Machine-learning estimates, not calculations

When the Cu_Hf-Si_Hf pair in monoclinic HfO2 is calculated with estimated HSE06 (remark: shallow levels aren't counted), the 0/-1 thermodynamic level below the CBM is 4.7 eV.
When a Ta_Y substitution next to a Zr atom occupying an Y site in C-type Y2O3 is calculated with estimated HSE06 (remark: shallow levels aren't counted), the E_C − ε(+3/+2) is 1.44 eV.
We ran ML-estimated HSE06 on Fe at a C site next to a F interstitial in 4H-SiC [P63mc] (remark: shallow levels aren't counted) and found that its CBM-referenced depth of ε(+1/0) is 1.82 eV.
We ran estimated HSE06 on the first-neighbour pair formed by C occupying one N site and Cd on the B sublattice in h-BN [P63/mmc] (remark: shallow levels aren't counted) and found that its +1/0 level below the conduction band minimum is 4.68 eV.
We ran estimated HSE06 on a complex of Al at a W site and a P atom occupying a W site in 2H-WSe2 (remark: shallow levels aren't counted) and found that its ε(0/-1) measured down from the conduction band edge is 1.27 eV.
We ran ML-estimated HSE06 on Ge substituting for Zr with P at a site normally held by O as its nearest neighbour in monoclinic ZrO2 (remark: shallow levels aren't counted) and found that its ε(+3/-1) measured down from the conduction band edge is 2.47 eV.
We ran ML-estimated HSE06 on B on Zr's site next to Hf on O's site in Hf0.5Zr0.5O2 in hafnia's polar orthorhombic form, with Hf and Zr in alternate (001) planes (remark: shallow levels aren't counted) and found that its charge transition level (+1/-1) below the conduction band minimum is 1.46 eV.
We ran ML-predicted HSE06 on a complex of Al on the Ti site and a Cu atom at an interstitial site in anatase TiO2 (remark: shallow levels aren't counted) and found that its ε(+2/+1) measured down from the conduction band edge is 2.92 eV.
We ran surrogate HSE06 on the B_In-Mg_In complex in c-In2O3 (remark: shallow levels aren't counted) and found that its charge transition level (+1/0) below the conduction band minimum is 1.93 eV.
We ran ML-predicted HSE06 on Al substituting for Si paired with Se replacing an O atom in α-quartz SiO2 [P3221] (remark: shallow levels aren't counted) and found that its CBM-referenced depth of ε(+3/+2) is 6.89 eV.
When a Hf_Sc substitution next to the oxygen vacancy in bixbyite Sc2O3 is calculated with surrogate HSE06 (remark: shallow levels aren't counted), the +2/+1 transition level relative to the CBM (downward) is 1.92 eV.
We ran estimated HSE06 on chlorine in place of one oxygen atom next to lanthanum replacing a tin atom in alpha-SnO (remark: shallow levels aren't counted) and found that its depth of the +2/0 level below the CBM is 0.49 eV.
We ran ML-HSE06 on the V_P-C_i complex in zinc-blende GaP [F-43m] (remark: shallow levels aren't counted) and found that its -1/-2 transition level relative to the CBM (downward) is 0.28 eV.
When the Na_Al-V_Al pair in α-Al2O3 is calculated with ML-predicted HSE06 (remark: shallow levels aren't counted), the transition level below conduction band (-1/-2) is 6.17 eV.
When a complex of a Ti_Si substitution and a K_i interstitial in beta-Si3N4 [P63/m] is calculated with surrogate HSE06 (remark: shallow levels aren't counted), the +1/0 thermodynamic level below the CBM is 2.89 eV.
When the nearest-neighbour pair of Nb substituting for Ge and a vacancy on the Ge sublattice in germanium is calculated with estimated HSE06 (remark: shallow levels aren't counted), the -2/-3 thermodynamic level below the CBM is 0.19 eV.
When the C_O-O_i pair in B4 ZnO is calculated with ML-estimated HSE06 (remark: shallow levels aren't counted), the transition level below conduction band (+5/+4) is 2.44 eV.
When a vacancy of N next to interstitial Ga in wurtzite GaN is calculated with ML-predicted HSE06 (remark: shallow levels aren't counted), the charge transition level (+2/+1) below the conduction band minimum is 0.8 eV.
We ran ML-HSE06 on the Li_Ga-Y_Ga complex in monoclinic Ga2O3 (remark: shallow levels aren't counted) and found that its transition level below conduction band (-1/-2) is 2.44 eV.
We ran ML-predicted HSE06 on an extra, interstitial Na atom beside a Ti_Be substitution in wurtzite BeO [P63mc] (remark: shallow levels aren't counted) and found that its transition level below conduction band (+1/-1) is 2.03 eV.
When K on Zr's site next to O on Zr's site in zircon (ZrSiO4) is calculated with ML-estimated HSE06 (remark: shallow levels aren't counted), the ε(-2/-3) measured down from the conduction band edge is 4.07 eV.
When the Ca-on-B substitution adjacent to the Zn_B substitutional defect in zinc-blende BAs is calculated with estimated HSE06 (remark: shallow levels aren't counted), the distance of the 0/-1 level below the conduction band is 1.16 eV.
We ran ML-predicted HSE06 on the Zr_C-Cl_i pair in diamond (remark: shallow levels aren't counted) and found that its +2/+1 thermodynamic level below the CBM is 5.29 eV.
We ran estimated HSE06 on the O monovacancy with C at a site normally held by Ce as its nearest neighbour in ceria (CeO2) (remark: shallow levels aren't counted) and found that its transition level below conduction band (0/-1) is 0.59 eV.